Machine-learning estimates, not calculations

crystal & symmetry & system & method & remark & result \\
\hline
β-Si3N4 & P63/m, #176 & diffusion of interstitial carbon, charge state 0 & estimated HSE06 hybrid DFT & - & migration barrier 1.14 eV \\
hexagonal GeO2 & - & C_O–Al_Ge complex & surrogate HSE06 hybrid DFT & shallow levels aren't counted & double acceptor level (2-/-) below Ec 0.27 eV \\
monoclinic HfO2 & P21/c, #14 & Y_Hf–Te_O complex & ML-predicted HSE06 hybrid DFT & - & complex binding energy (Te_O⁴⁺ + Y_Hf⁻ -> (Te_O–Y_Hf)³⁺, > 0 is attractive) 1.37 eV \\
GaAs & - & Nb_Ga–Ba_Ga complex & surrogate HSE06 hybrid DFT & - & complex binding energy (p-type limit, EF = Ev, > 0 is attractive) 0.18 eV \\